Estimated by a model fitted to DFT

a film of rhombohedral PdCoO₂(011̄5) on rutile RuO₂(110) was studied in ML-estimated r2SCAN+rVV10, where its work of separation equals 1.84 J m⁻².
Within ML-estimated r2SCAN+rVV10, a film of hexagonal LiPd(101̄0) on rhombohedral Y₂C(0001) is found to have a work of separation of 3.13 J m⁻².
Within ML-estimated r2SCAN+rVV10, a film of orthorhombic GeSe(001) on orthorhombic K₂PtS₂(011) is found to have a work of separation of 0.32 J m⁻².
Within ML-estimated r2SCAN+rVV10, a film of fcc Rh(110) on cubic Ir(111) is found to have a work of separation of 4.71 J m⁻².